compound & symmetry & functional & highest plasma frequency [eV] \\
\hline
tetragonal MgTi2ZnCoRh & P-4m2 & ML-r2SCAN & 2.35 \\
monoclinic Fe2Pt8Zn & C2/m & ML-r2SCAN & 3.69 \\
MgZn3In2 & C2/c & ML-r2SCAN & 7.92 \\
hexagonal Al3Au2Zn3 & P-62m & ML-r2SCAN & 7.01 \\
hexagonal Ga2FeAg2BiPt2 & P63/mmc & ML-r2SCAN & 4.38 \\
hexagonal Mo4GaGeN2 & P-6m2 & ML-r2SCAN & 5.29 \\
tetragonal ZrSc3Cu8Pd4 & P4/mmm & ML-r2SCAN & 4.41 \\
orthorhombic LaCa4Ga2 & Cmmm & ML-r2SCAN & 2.90 \\
tetragonal MgMn4CdHgPd & P4/mmm & ML-r2SCAN & 4.14 \\
tetragonal LaCuSbS & P4/nmm & ML-r2SCAN & 5.11 \\
monoclinic Ca12MgZn5RuW5 & Cm & ML-r2SCAN & 2.75 \\
Ti3RhGe2C2 & P3m1 & ML-r2SCAN & 4.32 \\